Calculated results with some random noise added

approximate HSE06 gives the S_O-V_Hf pair in baddeleyite-type HfO2 (remark: S_O–v_Hf(0) can rearrange into a lower defect; S_O–v_Hf can rearrange into a lower defect; the host may rearrange around v_Hf(0)) a binding energy for all-neutral constituents of 7.02 eV.
approximate HSE06 predicts that interstitial nitrogen beside sulfur substituting for nitrogen in wurtzite GaN (P63mc) (remark: the host may rearrange around S_N–N_i(+2)) has a location of ε(+2/+1) above the valence band edge of 0.94 eV.
approximate HSE06 predicts that N on Si's site next to interstitial H in Si-I has a binding energy at E_F = the valence band's top of 1.3 eV.
approximate HSE06 predicts that La occupying one Zr site in the first coordination shell of Ge substituting for Zr in monoclinic ZrO2 (P21/c) (remark: the host may rearrange around Ge_Zr–La_Zr(+1)) has a binding energy (positive if they attract) (Ge_Zr(+1) + La_Zr(0) → Ge_Zr–La_Zr(+1)) of 0.38 eV.